crystal, symmetry, method, bulk modulus B_0 [GPa]
La₂O₃ (lanthanum oxide), "R3̄c, No. 167", ML-r²SCAN+rVV10, 118
Co₄Mg₁₂Nb₂Sr₉W₂Y₃, "P1, No. 1", ML-r2SCAN meta-GGA, 32.2
GePbRhY, "Cmcm, No. 63", ML-DFT-LDA, 103
Mn₃O₆Se, "R3, No. 146", ML-r²SCAN+U, 73
Fe₆GePd, "R3̄m, No. 166", ML-r²SCAN+rVV10, 171
Cu₂DyO₄, "C2/c, No. 15", ML-r²SCAN+U, 177
Al₄Ge₂LaRu, "P4/mmm, No. 123", ML-r2SCAN meta-GGA, 100
HgPdSe₂, "C2/m, No. 12", ML-r²SCAN+rVV10, 36.4
LaMgPdZn₂, "Imm2, No. 44", ML-r2SCAN meta-GGA, 71
InSn2Sb, P21/c, ML-r2SCAN meta-GGA, 40.1
Sc17HfZr7Al15C32, Cm, ML-r2SCAN meta-GGA, 166
PtSbSe, "P2₁3, No. 198", ML-r2SCAN meta-GGA, 109
K2Al3BO4N2, R-3m, ML-r2SCAN meta-GGA, 105
Cl₆OsRb₂, "I4/mmm, No. 139", ML-r²SCAN+rVV10, 18.8
B₂Fe₂MnO₇, "P1̄, No. 2", ML-r²SCAN+U, 140
N₄WY₄, "P4/nmm, No. 129", ML-r2SCAN meta-GGA, 176
TiNiFe4In2, P4/mmm, ML-r2SCAN meta-GGA, 130
KAuGa3, I4mm, ML-r²SCAN+rVV10, 55
Ni₁₁O₂₁Y₆Zn, "P4̄, No. 81", ML-r²SCAN+U, 178
CoIn₄PtY₂, "Amm2, No. 38", ML-r2SCAN meta-GGA, 89
Lu₄N₃, "I4̄3m, No. 217", ML-r2SCAN meta-GGA, 140
NiTiZn, "P6̄2m, No. 189", ML-r2SCAN meta-GGA, 155
FeNiTi₄V₂, "P3m1, No. 156", ML-r2SCAN meta-GGA, 131
BNSc₄, "Imma, No. 74", ML-r2SCAN meta-GGA, 94
Be₁₂Ge₃Si₉Y₈, "P6₃, No. 173", ML-r2SCAN meta-GGA, 96
MnO₄₀Ti₁₆V₇, "P1̄, No. 2", ML-r²SCAN+U, 197
BiHo₄Se₂, "Cmcm, No. 63", ML-r2SCAN meta-GGA, 75
Ge₂IrLi₂Pt₄Ru₇, "Pmm2, No. 25", ML-r2SCAN meta-GGA, 236
As₂₇CrGa₂₆, "F4̄3m, No. 216", ML-r2SCAN meta-GGA, 72
Pt₅Ru, "Cmmm, No. 65", ML-r2SCAN meta-GGA, 273
AuB₃Ir₃Rh₃W₂, "Fdd2, No. 43", ML-r2SCAN meta-GGA, 297
LiMoNiO₄, "C2/c, No. 15", ML-r²SCAN+U, 127